ML-r2SCAN and r2SCAN+rVV10 gives NaBaLaBr6 (P-31c) a refractive index of 1.72.
ML-HSE06 predicts that CaMn3O9 (C2) has a refractive index of 2.20.
ML-r2SCAN and HSE06 predicts that KCuZr2F11 (P-4m2) has a refractive index of 1.478.
ML-r2SCAN and r2SCAN+rVV10 predicts that YF3 (P4/nbm) has a refractive index of 1.571.
ML-HSE06 gives ordered Mg0.5Zn0.5SO4 (C2/m) a refractive index of 1.613.
ML-r2SCAN and HSE06 gives Rb3NbF10 (Cmcm) a refractive index of 1.447.
ML-r2SCAN, of the electrons alone, at long wavelengths gives K2ZnGeSe4 (I-42m) a refractive index of 2.27.
ML-HSE06 gives Nd4Hf3O12 (R-3) a refractive index of 2.04.